Within ML-r²SCAN, a (310)-oriented tetragonal nickel zinc boride Ni21Zn2B20 surface [I4/mmm] is found to have a vacuum work function of 5.04 eV.

melt-quenched amorphous As0.27Se0.1S0.63 was studied in ML-r2SCAN+D3 (remark: a learned potential made the glass), where its predicted gap without tail states equals 2.02 eV.

tetragonal palladium indium selenide PdIn2Se4 [I-42d] was studied in ML-r2SCAN+rVV10, where its predicted VBM–CBM gap equals 0.51 eV.

Within ML-r2SCAN+rVV10 with HSE06 band edges, P63/mmc BN(0001) on P63/mmc YCuO2(11-20) is found to have a valence band lineup (BN measured from YCuO2) of -1.94 eV.